| crystal | space group | case | functional | remark | result |
|---|---|---|---|---|---|
| LaSi/4H-SiC (0001) Schottky junction | - | - | ML-r2SCAN | - | interface energy 1.8 J/m² |
| Zr2Nb4Fe7 | R-3m | - | ML-r2SCAN | - | plasma frequency 2.3 eV |
| Li5Ge2 | R-3m | - | ML-r2SCAN+rVV10 | - | formation energy -0.4 eV per atom |
| AlAsSb (Sb fraction 0.5)/InGaSb (In fraction 0.1875) heterostructure, (001) orientation, at the in-plane lattice constant of GaSb | - | - | ML-HSE06 + SOC | this method failed a lab check | hole barrier from the first layer into the second -0.7 eV |
| Li₂MgTi₃O₈ | P2₁ | - | ML-GW (G0W0@r2SCAN) | - | predicted band gap 5.3 eV |
| HgIn4P4S | R3m | Te on P's site | ML-r2SCAN+rVV10 with HSE06 band edges | further charges may be stable | transition level above valence band (0/-1) 1.5 eV |
| Tl2Ca7N6 | P63/mmc | - | ML-r2SCAN+rVV10 | - | shear modulus 40 GPa |
| amorphous S-Te-As (14 at.% Te and 10 at.% As, balance S) | - | - | an ML model of a learned potential | - | density 3.0 g/cm³ |
| LiCeTi₃Sb₄O₁₇ | C2/c | - | ML-r2SCAN+U and HSE06 | - | static dielectric constant 24 |
| ThW₂O₆ | Pbcn | - | ML-r2SCAN+rVV10 | - | mean lattice thermal conductivity with one isotope of each element at 300 K by the Boltzmann equation in r2SCAN 7 W/(m K) |
| CuWS3F2 | P21/m | - | ML-r2SCAN | without LO-TO splitting | highest zone-center phonon frequency 570 cm⁻¹ |
| orthorhombic Mo₂C (010) on tetragonal Ti₄O₅ (100), coincidence cell 3 | - | - | ML-r2SCAN+rVV10 | this method failed a lab check | work of separation 3.6 J/m² |
| ScMn₂Cr₂B₁₄As₂ | R3m | - | ML-r2SCAN | - | formation energy -0.3 eV per atom |
| Li₃Te₂(100) | P2₁/m | - | an ML model of the study of adsorption in HSE06+D4 (starting from r2SCAN's structures) | - | adsorption energy of CO by HSE06+D4 -0.4 eV |
| SrMn(PO₃)₂ | R3̄ | - | ML-r2SCAN+U and HSE06 | - | static dielectric constant 10 |
| Ba₀.₅Pb₀.₅ZrO₃/BaHf₀.₅Sn₀.₅O₃ heterostructure, (001) orientation, at the in-plane lattice constant of PbZr₀.₂₅Sn₀.₇₅O₃ | - | - | an ML model of a dielectric-dependent hybrid + SOC | this method failed a lab check | hole barrier from the first layer into the second 1.0 eV |